Y2Cu2O2SeNb in Fmmm
functional: ML-r2SCAN meta-GGA
F_vib(100 K): 36.3 meV atom⁻¹

Pb4Ni(SO4)2(OLi)6 in P-1
functional: ML-r2SCAN meta-GGA
F_vib(100 K): 70.1 meV atom⁻¹

La4ScFeSe6 in P-3m1
functional: ML-r2SCAN+rVV10
F_vib(100 K): 17.8 meV atom⁻¹

Nd2Ir2O7 in Fd-3m
functional: ML-r2SCAN meta-GGA
F_vib(100 K): 60.8 meV atom⁻¹